Estimated by a model fitted to DFT

Formula; Functional; Remark; Work of separation [J/m²]
kagome CoSn(10-10) on top of hexagonal TaSi2(10-11); estimated r2SCAN+rVV10; -; 3.1
P4/mmm FePt(101) on I4/mcm TiSb2(101); estimated r2SCAN+rVV10; -; 2.6
orthorhombic IrSi(011) on top of hexagonal Nb3Te4(10-10); estimated r2SCAN+rVV10; -; 1.8
CsCl-type ThTe(110) on top of tetragonal Pd4Se(001); estimated r2SCAN+rVV10; -; 3.6
Fm-3m YH2(110) on I4/mmm TiAl3(112); estimated r2SCAN+rVV10; -; 1.8
cubic SnTe(111) on top of hexagonal BaAgP(11-20); estimated r2SCAN+rVV10; -; 1
orthorhombic Fe3C(110) on top of L12 VRh3(111); estimated r2SCAN+rVV10; -; 4.6
I41/amd Sn(100) on C2/m HgCdO2(100); estimated r2SCAN+rVV10; this method failed a lab check: work of separation; 0.9
hexagonal AlB2(10-12) on top of rhombohedral NiS(11-20); estimated r2SCAN+rVV10; -; 1.9
Pm-3m MgPd(111) on Fm-3m Rb2SnCl6(111); estimated r2SCAN+rVV10; this method failed a lab check: work of separation; 1.3
Pna21 BiInO3(110) on Fm-3m CsF(100); estimated r2SCAN+rVV10; -; 0.5
fcc Ag(111) on top of pyrite-type PdAs2(111); estimated r2SCAN+rVV10; -; 1.8
rhombohedral Sb(0001) on top of rhombohedral Bi2Te2S(0001); estimated r2SCAN+rVV10; this method failed a lab check: work of separation; 0.4
Fm-3m Ag(100) on Im-3m Na(110); estimated r2SCAN+rVV10; -; 1.2
Ta(110)/O-terminated PtCoO2(0001); estimated r2SCAN+rVV10; this method has passed no lab check, and failed one on pairs that react; 5.2
P6/mmm LaGa2(0001) on P63/mmc Cd(0001); estimated r2SCAN+rVV10; -; 1.6
hexagonal Zr5Si3(10-10) on top of cubic Li2Te(110); estimated r2SCAN+rVV10; this method failed a lab check: work of separation; 1.4
Pm-3m SrMg(100) on Pm-3m BaSnO3(110); estimated r2SCAN+rVV10; this method failed a lab check: work of separation; 2.4
Pm-3m TmTl(110) on Pca21 ZrO2(210); estimated r2SCAN+rVV10; this method failed a lab check: work of separation; 1.9
P4/nmm ZrSiSe(001) on Pnma PdSi(011); estimated r2SCAN+rVV10; -; 0.7